Estimates, from a fitted model

# ML-estimated static dielectric constant; ML-estimated Debye temperature [kelvins]
Ba3 Cl2 O10 S4 is 7.9, 260
CdCaV4O12 is 11, 390
Cd1 Ge1 O2 is 13, 280
ordered In0.75Ga0.25Se is 13, 180
HoSnSbO6 is 13, 460
Br2 Cd1 O2 Sr2 is 12, 250
Al5 La3 O12 is 13, 580
Ni1 O6 Ru1 Te1 is 13, 500
Br1 I1 Sr1 [Pnma, no. 62] is 9, 160
Bi0.41Y0.59VO4 is 22, 380
Nb1 Nd1 O6 Si1 [Pnma, no. 62] is 23, 480
Ba5 Li2 Se15 W3 [P63mc, no. 186] is 14, 170
MgZr0.6Hf0.4Ta2O8 is 24, 470
O3 Rb1 Sb1 is 9, 340
Cl2 Ge1 La2 O9 is 10, 320
Ce4 Ge2 O7 S3 is 15, 360
V2ZnS6 is 20, 300
K0.05Cs0.95F is 8, 170
Eu1 Mn1 O13 Ta4 is 35, 420
B3 Ba4 O10 Sm1 [Cm, no. 8] is 12, 330
Ag1 O8 S2 Sc1 is 9, 370
Fe1 Se4 Tb2 is 15, 230
Fe1 S3 Sm1 is 22, 310
CsTa0.15Nb0.85O3 is 28, 270